ZrCoGa5 [P4/mmm]
functional: ML-r2SCAN
resistivity at 300 K: 15.3 μΩ cm

La4NiSi3 [Pmm2], La migration by the vacancy mechanism, path: the easiest
functional: ML-r²SCAN on a learned potential's paths
migration barrier: 0.91 eV